Surrogate-model predictions for possibly hypothetical materials (not simulated directly):

ML-r²SCAN+U and PBEsol+U gives ScSiO3 [P21/c] a frequency of the highest polar LO mode of 1066 cm⁻¹.
ML-DFT (r2SCAN) predicts that KTbTe2 [R-3m] has a frequency of the highest polar LO mode of 169 cm⁻¹.
ML-DFT (r2SCAN) predicts that Ga2Ge2O7 [Fd-3m] has a frequency of the highest polar LO mode of 812 cm⁻¹.
ML-r²SCAN and r²SCAN+rVV10 gives BaCa3Mg2Se6 [P3] a frequency of the highest polar LO mode of 328 cm⁻¹.
ML-r²SCAN and r²SCAN+rVV10 gives BaSrZnTe3 [Pnma] a frequency of the highest polar LO mode of 187 cm⁻¹.
ML-DFT (r2SCAN) gives Na2BeSe2 [P-4m2] a frequency of the highest polar LO mode of 500 cm⁻¹.
ML-DFT (r2SCAN) predicts that Bi6SeO12 [R-3] has a frequency of the highest polar LO mode of 650 cm⁻¹.
ML-r²SCAN and r²SCAN+rVV10 predicts that Ba2Ag2ZrSe5 [C2/m] has a frequency of the highest polar LO mode of 225 cm⁻¹.
ML-r²SCAN and PBEsol+U gives BaMn2P2 [I4/mmm] a frequency of the highest polar LO mode of 325 cm⁻¹.
ML-DFT (r2SCAN) gives KGaO2 [Cmcm] a frequency of the highest polar LO mode of 797 cm⁻¹.
ML-r²SCAN and r²SCAN+rVV10 gives Rb2MnSnS4 [I-4] a frequency of the highest polar LO mode of 366 cm⁻¹.
ML-PBEsol+U gives Fe2CaO3 [Pmmn] a frequency of the highest polar LO mode of 625 cm⁻¹.